## MgZr₂Co₂CuNi in P4/mmm
ML-r²SCAN results
plasma frequency: 3.6 eV

## V(110) on BN(0001) (layered boron nitride type)
ML-r2SCAN+rVV10 with HSE06 band edges results
electron barrier: 2.7 eV

## carbon dioxide(210) surface in P4₂/mnm
ML-r²SCAN results
ionization energy: 9.2 eV

## a-SiO₂/a-HfO₂ interface with Yb–Sn oxide interlayer (cation ratio 75:25)
ML-r²SCAN results
remark: a learned potential made the glass; this method failed a lab check; the HfO2 is largely crystalline
threshold shift: -0.20 V